Estimates for ideal, clean interfaces

Cmcm BaPd(010) on P63/mmc Ti(10-10)
functional: surrogate r2SCAN+rVV10
work of separation per unit area: 1.95 J/m^2

hexagonal Nb2AlC(0001)/cubic AcH2(111) junction
functional: surrogate r2SCAN+rVV10
work of separation per unit area: 2.25 J/m^2

cubic FeNi3(111)/orthorhombic TlAgTe(001) junction
functional: surrogate r2SCAN+rVV10
remark: this method failed a lab check: work of separation
work of separation per unit area: 1.75 J/m^2

hexagonal ZrB2(10-11)/marcasite-type OsSb2(010) junction
functional: surrogate r2SCAN+rVV10
remark: this method failed a lab check: work of separation
work of separation per unit area: 2.26 J/m^2

P63/mmc Ti2AlN(0001) on R-3c NdAlO3(11-20)
functional: surrogate r2SCAN+rVV10
remark: this method failed a lab check: work of separation
work of separation per unit area: 2.56 J/m^2

hexagonal Be(0001)/cubic Yb(100) junction
functional: surrogate r2SCAN+rVV10
work of separation per unit area: 2.44 J/m^2

Li(110) in contact with Si-terminated caesium chloride-type RuSi(111)
functional: surrogate r2SCAN+rVV10
remark: this method has passed no lab check, and failed one on pairs that react
interface separation energy: 2.54 J/m^2

Bi(0001) in contact with scheelite-type CaWO4(001)
functional: surrogate r2SCAN+rVV10
remark: this method failed a lab check: a work of adhesion's change between two substrates
interface separation energy: 0.27 J/m^2

tetragonal Cu2ZnGeSe4(101)/trigonal MgBr2(0001) junction
functional: surrogate r2SCAN+rVV10
work of separation per unit area: 0.16 J/m^2

Cmcm HfSi2(010) on R-3c Fe2O3(01-12)
functional: surrogate r2SCAN+rVV10
remark: this method failed a lab check: work of separation
work of separation per unit area: 2.84 J/m^2

I41md NbAs(101) on Pnnm CaBr2(010)
functional: surrogate r2SCAN+rVV10
remark: this method failed a lab check: work of separation
work of separation per unit area: 0.64 J/m^2

Pm-3m TbHg(111) on Pm-3m TmMg(110)
functional: surrogate r2SCAN+rVV10
work of separation per unit area: 2.14 J/m^2